# Machine-learning estimates for possibly hypothetical materials

ML-r2SCAN with HSE06 band edges predicts that Si vacancy in Sr2SiO4 (space group Fddd) (remark: further charges may be stable) has a donor level (1+/0) above E_v of 1.98 eV.
ML-r²SCAN predicts that Mg₃Au₂Ge (space group P4/mmm, #123) has an E_form of -0.41 eV/atom.
ML-r2SCAN+rVV10 with HSE06 band edges gives P42/mnm MoO2(001) on Pm-3m PbTiO3(100) (remark: this method failed a lab check) a Φ_Bn of 0.48 eV.
ML-r²SCAN predicts that TiSn₃Ge₁₀B₆O₃₃ (space group R3̄, #148) has a G of 34.0 GPa.
ML-r²SCAN gives amorphous In-Si-Sn-O (cation ratio In:Si:Sn = 69:19:12) (remark: a learned potential made the glass) a static relative permittivity ε_r of 13.6.
ML-GGA-PBEsol gives Ca₃MnCoGeIr₁₀ (space group R3̄m, #166) a ρ(300 K) of 101 micro-ohm cm.
ML-HSE06 gives Hg2(SO4)(OH)2 (space group P21/c) a predicted electronic band gap of 3.49 eV.
ML-r²SCAN gives amorphous iron-yttrium-boron (77 at.% Fe, 16 at.% Y and 7 at.% B) (remark: a learned potential made the glass) an energy of formation from the elements of 0.10 eV/atom.
ML-r2SCAN+rVV10 predicts that amorphous aluminum-indium-selenium-sulfur (28 at.% Al, 6 at.% In, 49 at.% Se and 17 at.% S) (remark: a learned potential made the glass) has a modulus of elasticity in tension of 32.8 GPa.
ML-HSE06 + spin-orbit coupling gives a Mg₀.₉₃₇₅Cd₀.₀₆₂₅Se/In₀.₈₁₂₅Al₀.₁₂₅Ga₀.₀₆₂₅As heterostructure, strained to Zn₀.₇₅Cd₀.₂₅Se (001) (remark: this method failed a lab check) a conduction-band offset (In₀.₈₁₂₅Al₀.₁₂₅Ga₀.₀₆₂₅As minus Cd₀.₀₆₂₅Mg₀.₉₃₇₅Se) of -0.85 eV.
ML-r2SCAN+rVV10 with HSE06 band edges gives Fm-3m Pd(100) on I-42d ZnCN2(110) (remark: this method failed a lab check) a Φ_Bn of 2.92 eV.
ML-r2SCAN+rVV10 predicts that an Os(0001) coating on K2NiF4-structured Sr₂TiO₄(001) (remark: this method failed a lab check) has a W_sep of 1.00 J/m2.